These calculated values have been blurred a little, so none is exact

compound, space group, system, functional, remark, result
bixbyite In2O3, Ia-3, Hf on In's site next to interstitial O, approximate HSE06, -, pairing energy (positive if bound) for (Hf_In–Oᵢ)′ from Hf_In• + Oᵢ′′ 1.13 eV
monoclinic HfO₂, P2₁/c, titanium-scandium pair (Ti_Hf–Sc_Hf), approximate HSE06, -, (0/-1) charge transition level above the VBM 0.39 eV
zinc-blende InP, F-43m, Se on P's site next to a vacancy of In, approximate HSE06, Se_P–v_In can rearrange into a lower defect; v_In can rearrange into a lower defect, pairing energy (positive if bound) for (Se_P–V_In)′′ from Se_P• + V_In′′′ 1.49 eV
beta-Ga₂O₃, -, lithium-lithium pair (Liᵢ–Li_Ga), approximate HSE06, the host may rearrange around Li_Ga–Li_i(+2), pairing energy (positive if bound) for (Li_Ga–Liᵢ)•• from Li_Ga• + Liᵢ• 0.5 eV
α-quartz SiO₂, -, sodium-carbon pair (Naᵢ–C_O), approximate HSE06, -, pairing energy (positive if bound) for neutral pair from neutral constituents 4.03 eV
monoclinic ZrO2, P21/c, Sr on Zr's site next to Ta on Zr's site, approximate HSE06, -, pairing energy (positive if bound) for (Sr_Zr–Ta_Zr)′ from Sr_Zr′′ + Ta_Zr• 0.79 eV
GaN, -, substitutional cadmium on the gallium site (Cd_Ga), approximate HSE06, -, (0/-1) charge transition level above the VBM 0.79 eV
zinc-blende GaP, F-43m, vacancy of P next to interstitial H, approximate HSE06, v_P–H_i(-2) can rearrange into a lower defect; v_P–H_i can rearrange into a lower defect; v_P can rearrange into a lower defect, pairing energy (positive if bound) for (V_P–Hᵢ)′′ from V_P′ + Hᵢ′ 1.49 eV
rhombohedral LaAlO₃, R3̄c, vacancy-nitrogen pair (V_Al–N_O), approximate HSE06, N_O–v_Al(+5) may not be converged; the host may rearrange around N_O–v_Al(+4), (+5/+4) charge transition level above the VBM 0.61 eV
theta-Al₂O₃, C2/m, vacancy-nitrogen pair (V_Al–N_O), approximate HSE06, N_O–v_Al can rearrange into a lower defect, pairing energy (positive if bound) for (N_O–V_Al)• from N_O• + V_Al× 4.6 eV
anatase (TiO₂), -, hydrogen-vacancy pair (Hᵢ–V_O), approximate HSE06, the atom fills the vacancy, pairing energy (positive if bound) for (V_O–Hᵢ)• from V_O•• + Hᵢ• + 2 e⁻ 0.7 eV
zircon-type HfSiO₄, I4₁/amd, "migration of the boron interstitial, q = +3", approximate r2SCAN, -, [0 0 1] migration barrier 0.62 eV
CdTe, -, vacancy-sodium pair (V_Te–Na_Cd), approximate HSE06, -, pairing energy (positive if bound) for (Na_Cd–V_Te)′ from Na_Cd′ + V_Te× 0.51 eV
Ru, -, migration of the carbon interstitial, approximate r2SCAN, -, [0 0 1] migration barrier 1.59 eV
Ta, Im-3m, "B migration by the interstitial mechanism, bcc", approximate r2SCAN, -, 3D migration barrier 0.93 eV
zincblende BN, F4̄3m, "migration of the palladium interstitial, q = 0", approximate r2SCAN, -, 3D migration barrier 1.98 eV
Ge, -, indium-aluminum pair (In_Ge–Al_Ge), approximate HSE06, -, pairing energy (positive if bound) for Fermi level in the middle of the gap -0.85 eV
4H-SiC, -, magnesium-arsenic pair (Mg_Si–As_Si), approximate HSE06, -, pairing energy (positive if bound) for (As_Si–Mg_Si)× from As_Si• + Mg_Si′ 0.24 eV
α-quartz GeO₂, P3₁21, "migration of the silicon interstitial, q = +4", approximate r2SCAN, "The lowest form's or the saddle's largest moves, in the smaller cell and then in HSE06, add up to over 0.8 Å, so HSE06's value is less sure", [0 0 1] migration barrier 1.33 eV
MgO, -, titanium-lithium pair (Ti_Mg–Li_Mg), approximate HSE06, -, (0/-1) charge transition level above the VBM 5.37 eV
sinoite (Si₂N₂O), -, hydrogen-carbon pair (Hᵢ–C_N), approximate HSE06, -, pairing energy (positive if bound) for Fermi level at the valence band maximum -0.37 eV
ZrSiO₄, I4₁/amd, nitrogen-aluminum pair (N_O–Al_Si), approximate HSE06, the host may rearrange around Al_Si–N_O(+2), (+3/+2) charge transition level above the VBM 1.88 eV
AlN, -, nitrogen-zirconium pair (Nᵢ–Zr_Al), approximate HSE06, -, (+1/0) charge transition level above the VBM 1.75 eV
Si, -, tin-indium pair (Sn_Si–In_Si), approximate HSE06, -, pairing energy (positive if bound) for (In_Si–Sn_Si)× from In_Si× + Sn_Si× 0.11 eV
zinc-blende GaAs, F-43m, Si on Ga's site next to Zn on Ga's site, approximate HSE06, -, pairing energy (positive if bound) for neutral pair from neutral constituents 1.25 eV
InGaZnO₄, P2/m, "magnesium-lithium pair (Mg_Zn–Li_Zn), alloy in an ordered configuration", approximate HSE06, -, pairing energy (positive if bound) for Fermi level in the middle of the gap 0.05 eV
C, Fd-3m, B on C's site next to Sn on C's site, approximate HSE06, -, (+1/0) charge transition level above the VBM 1.11 eV
bixbyite Sc₂O₃, Ia3̄, "migration of the lithium interstitial, q = +1", approximate HSE06, -, 3D migration barrier 0.4 eV
zinc-blende ZnS, F-43m, Ag on Zn's site next to Cl on S's site, approximate HSE06, -, pairing energy (positive if bound) for (Ag_Zn–Cl_S)× from Ag_Zn′ + Cl_S• 0.65 eV